# Surrogate-model predictions for possibly hypothetical materials

When a (131)-oriented surface of rhodium copper boride Rh4Cu2B3 (Amm2, #38) is calculated with an ML model of the study of adsorption in HSE06+D4 (starting from r2SCAN's structures), the adsorption energy of N by HSE06+D4 is -0.4 eV.
We ran ML-RPBE on the (001) surface of Mg3Pd4Si (I4/mmm) and found that its adsorption energy of H by RPBE is -0.2 eV.
When the (110) surface of Ca2Zn4InGe3 (P-4m2) is calculated with ML-r2SCAN, the adsorption energy of N by r2SCAN is 0.1 eV.
We ran ML-r2SCAN on a (10-11)-oriented surface of dicobalt silicide (P-3m1, #164) and found that its adsorption energy of N by r2SCAN is -0.2 eV.
When a (001)-oriented surface of intermetallic Au2TlBi2 (P4/nmm, #129) is calculated with ML-RPBE, the adsorption energy of OH by RPBE is 0.6 eV.
When the (111) surface of Pu5Hf10Ir3Os6 (I4/mcm) is calculated with an ML model of the study of adsorption in HSE06 (starting from r2SCAN's structures), the adsorption energy of O by HSE06 is -2.8 eV.
We ran ML-RPBE on a (21-30)-oriented surface of zirconium osmium boride ZrOs3B2 (P6/mmm, #191) and found that its adsorption energy of N by RPBE is -1.4 eV.
We ran ML-RPBE on a (114)-oriented surface of intermetallic Sc4Mg (I4/mmm, #139) and found that its adsorption energy of H by RPBE is -1.0 eV.
When a (100)-oriented surface of intermetallic SrAl3Pd9Rh (P-42m, #111) is calculated with ML-RPBE, the adsorption energy of H by RPBE is -0.5 eV.
We ran ML-r2SCAN on a (10-12)-oriented surface of strontium palladium arsenide SrPdAs (P63/mmc, #194) and found that its adsorption energy of C by r2SCAN is 3.5 eV.
We ran an ML model of the study of adsorption in HSE06+D4 (starting from r2SCAN's structures) on the (10-13) surface of HfRb2N3 (P63/mmc) and found that its adsorption energy of O by HSE06+D4 is -0.1 eV.
When a (100)-oriented surface of iron hafnium sulfide Fe2Hf3S8 (C2/m, #12) is calculated with an ML model of the study of adsorption in HSE06+D4 (starting from r2SCAN's structures), the adsorption energy of O by HSE06+D4 is 1.2 eV.
We ran ML-r2SCAN on a (104)-oriented surface of dysprosium iron boride DyFeB (P4/nmm, #129) and found that its adsorption energy of O by r2SCAN is -3.3 eV.
When a (10-10)-oriented surface of zirconium aluminum nitride Zr5Al3N (P63/mcm, #193) is calculated with an ML model of the study of adsorption in HSE06+D4 (starting from r2SCAN+rVV10's structures), the adsorption energy of CO by HSE06+D4 is -2.4 eV.
We ran an ML model of the study of adsorption in HSE06 (starting from r2SCAN's structures) on a (061)-oriented surface of intermetallic La2Ni2Pd (Cmmm, #65) and found that its adsorption energy of OH by HSE06 is -1.8 eV.
We ran ML-r2SCAN on the (111) surface of Fe3Ni (Pm-3m) and found that its adsorption energy of O by r2SCAN is -1.1 eV.